Surrogate-model predictions (not first-principles results).

At the ML-r2SCAN+rVV10 with HSE06 band edges level, R-3m CuAlO2(01-12) on P-4m2 AlInAs2(001) [zincblende (100)] shows a VBO (CuAlO₂ − AlInAs₂) of -1.47 eV.